Machine-learning estimates, not calculations

| Compound | Symmetry | System | Functional | Remark | Transition level below conduction band (0/-1) [eV] |
|---|---|---|---|---|---|
| monoclinic HfO2 | P21/c | Lu on Hf's site next to Mg on Hf's site | ML-HSE06 | shallow levels aren't counted | 4.75 |